One useful number: Ti5Zn3Cu6O21 has an ML-estimated linear thermal expansion coefficient of 5.2 10⁻⁶ K⁻¹.
One useful number: P-62m HfPdGe has an ML-estimated lattice constant a of 0.716 nm.
One useful number: Te2Bi has an ML-estimated room-temperature thermal conductivity of 3.12 W/(m K).
One useful number: VTe5Se2 has an ML-estimated direct gap E_g^d of 0.25 electron volts.